Estimates, from a fitted model

# ML-estimated c lattice parameter [ångströms]; ML-estimated modulus of elasticity [gigapascals]
La5OSi3 (P63/mcm, no. 193) | 9.37 80
Zr2Al0.89Sn0.11C (P63/mmc, no. 194) | 18.02 220
Li2SnGe3S9 (P-3c1, no. 165) | 14.08 41
Pr2Ti2S2O5 (I4/mmm, no. 139) | 23.92 160
Ru0.47V0.53 (P63/mmc, no. 194) | 5.31 240
Gd2AgHC3 (P4/mbm, no. 127) | 6.93 110
In0.423Ga0.6Cu0.515Ag0.496Te1.966 (I-42d, no. 122) | 13.28 51
CePRuS (P4/nmm, no. 129) | 9.36 140
RbSnSb (P63mc, no. 186) | 12.97 32
ZrCuGeP (P4/nmm, no. 129) | 9.59 200
Cu(Fe3S4)2 (R-3, no. 148) | 10.35 90
BaCu3Ta (P4/nmm) | 9.11 66
TmZn4Ge2Pd (R-3m) | 15.56 120
Ta2Si2RuPt (I-42d, no. 122) | 5.48 290
LiCoP (P4/nmm) | 5.57 120
CoHf3S6 (R-3, no. 148) | 13.88 110
TbIrGe (P63mc) | 4.298 170
Pr0.06Gd0.94Os2Si2 (I4/mmm, no. 139) | 9.66 220
K2CoC2 (P-3m1, no. 164) | 6.13 39
Sr2CuFO2 (R-3m, no. 166) | 24.62 66
Ga2Rh3O2 (R-3m, no. 166) | 12.00 210
PrNdCu10 (P6/mmm, no. 191) | 6.48 90
TbCdAgP2 (P-3m1, no. 164) | 7.08 100
SiSO (P-3m1, no. 164) | 5.95 48